{"compound": "Y6Ga2Hg12Bi2O27", "space_group": "Pnma", "method": "ML-r2SCAN", "mean electron effective mass [m_e]": 0.8}
{"compound": "Si0.57Al0.43O1.58N0.14 glass", "method": "ML-r2SCAN+rVV10", "remark": "a learned potential made the glass", "density [g/cm³]": 2.6}
{"compound": "amorphous As35Sb13Si4S48", "method": "ML-HSE06", "remark": "a learned potential made the glass", "predicted gap without tail states [eV]": 2.3}
{"compound": "a-SiO2/a-HfO2 heterostructure with a ternary oxide interlayer of 75 cation% Sm and 25 cation% Nb", "method": "ML-r2SCAN", "remark": "a learned potential made the glass; this method failed a lab check; the HfO2 is largely crystalline", "threshold shift [V]": -0.36}